A fitted model's guesses for possibly hypothetical materials

With ML-r²SCAN, we obtain for a-NbZrO$_{x}$N$_{y}$ (Nb:Zr = 78:22, O:N = 74:26) (remark: a learned potential made the glass) a static relative permittivity of 28.9.

With ML-r²SCAN, we obtain for a-Ge$_{0.2}$Sb$_{0.22}$Se$_{0.58}$ (remark: a learned potential made the glass) a static relative permittivity of 18.5.

With ML-r²SCAN, we obtain for a-Al$_{0.47}$Ta$_{0.28}$Hf$_{0.25}$O$_{1.905}$ (remark: a learned potential made the glass) a static relative permittivity of 13.8.

With ML-r²SCAN, we obtain for a-Si$_{0.75}$Mg$_{0.21}$Ge$_{0.04}$O$_{1.79}$ (remark: a learned potential made the glass) a static relative permittivity of 5.03.